Estimates for ideal, clean interfaces

| Compound | Method | Remark | W_sep [J m⁻²] |
|---|---|---|---|
| film of tetragonal TiAl₃ (001) on cubic LaP (100) | ML-predicted r2SCAN+rVV10 | this method failed a lab check: work of separation | 1.68 |
| film of tetragonal Sn (110) on monoclinic HfS₃ (001) | ML-predicted r2SCAN+rVV10 | this method failed a lab check: work of separation | 0.41 |
| film of CsCl-type YbIn (100) on cubic Fe (100) | ML-predicted r2SCAN+rVV10 | - | 2.39 |
| film of D022 NbGa₃ (001) on monoclinic BiO₂ (100) | ML-predicted r2SCAN+rVV10 | this method failed a lab check: work of separation | 2.62 |
| film of cubic LaMg (100) on cubic BaZrO₃ (100) | ML-predicted r2SCAN+rVV10 | this method failed a lab check: work of separation | 1.4 |
| interface between Pd (001) and Ta₂C (0001) | ML-predicted r2SCAN+rVV10 | this method has passed no lab check, and failed one on pairs that react | 5.87 |
| film of fcc Rh (100) on orthorhombic PtSi (100) | ML-predicted r2SCAN+rVV10 | - | 4.31 |
| interface between Ca (111) and TiAl-terminated Ti₃AlC (111) | ML-predicted r2SCAN+rVV10 | this method has passed no lab check, and failed one on pairs that react | 2.03 |